A fitted model's guesses for possibly hypothetical materials (not simulated directly):

When a Ca2In contact on GaSb(001) is calculated with ML-r2SCAN with HSE06 band edges (remark: this method failed a lab check), the Schottky barrier height for holes is 0.5 eV.
When La2Pd4GaAs3 (P-4m2) is calculated with ML-r²SCAN, the imaginary permittivity ε″ at 633 nm is 13.
We ran ML-r²SCAN on La2Mg5Ag5 (Pmmm) and found that its transverse sound velocity is 2.1 km s⁻¹.
We ran ML-r2SCAN+rVV10 on LaTe3 (Cmcm) and found that its interband contribution to ε2 at 1.25 eV is 5.5.
We ran ML-r²SCAN on Ca3Pt2Al4 (C2/m) and found that its lowest principal unscreened plasma frequency is 2.6 eV.
When Ta10Nb3V4Cr3Co6 (Cmce) is calculated with ML-r²SCAN, the position of the reflectivity dip is 500 nm.
We ran ML-PBEsol on Zr2MnAl5 (P4/mmm) and found that its FM stabilisation energy against the most favourable competing order is -8 meV per magnetic atom.
When Na2MgF4 (Pbam) is calculated with ML-r²SCAN, the hole DOS effective mass is 12 m_0.
We ran ML-r2SCAN+U+rVV10 on ZnLi6O8 (C2/m) and found that its estimated lowest direct bandgap is 3.3 eV.
We ran ML-r²SCAN on Na2Ca(PO4)F (P21/c) (at 300 K) and found that its median group velocity of heat-carrying phonons is 3.0 km s⁻¹.
When CoIn2SbO7 (Imma) is calculated with ML-r²SCAN, the energy width of the spin-wave spectrum is 27 meV.
We ran ML-r²SCAN on Sr6CuAg (P-31c) and found that its K is 16 GPa.